Approximate values from a learned model.

Task: estimate the ML-r2SCAN result for a (110) slab of monoclinic calcium magnesium silicide (Ca<sub>3</sub>MgSi<sub>2</sub>) (space group Cm, monoclinic).
Answer: work function 2.67 eV

Task: estimate the ML-r2SCAN result for In3Ni4Sn3 (space group Cm).
Answer: modulus of rigidity 46.9 GPa